Surrogate-model predictions

| Formula | System | Method | Result |
|---|---|---|---|
| 3C-SiC | silicon-vacancy pair (Si_C–V_C) | ML-estimated HSE06 | binding energy E_b for (Si_C-V_C)²⁺ formed from Si_C⁰ + V_C²⁺ (energy cost of separating the pair) 0.75 eV |
| monoclinic HfO2 | sodium-tellurium pair (Na_Hf–Te_O) | ML-predicted HSE06 | binding energy E_b for n-type limit, E_F = E_c (energy cost of separating the pair) 0.76 eV |